{"compound": "Mg2Cu2Ir", "space_group": "R-3m", "method": "ML-DFT-HSE06", "predicted energy gap [eV]": 0.00}
{"compound": "As2AgTiS5", "space_group": "Cmc21", "method": "ML-DFT-HSE06", "predicted energy gap [eV]": 0.41}
{"compound": "C6H5AgN2O2S", "space_group": "P212121", "method": "ML-DFT-HSE06", "predicted energy gap [eV]": 3.69}
{"compound": "Sn2LaPuF8", "space_group": "I-4", "method": "ML-DFT-HSE06", "predicted energy gap [eV]": 2.86}